Calculated results with some random noise added

approximate HSE06 gives C on O's site next to C on O's site in alpha-quartz SiO2 (P3221) (remark: C_O–C_O(-2) has rearranged away from the named sites; C_O–C_O(-4) may not be converged) a charge-state transition level (2−/4−) under the CBM of -0.28 eV.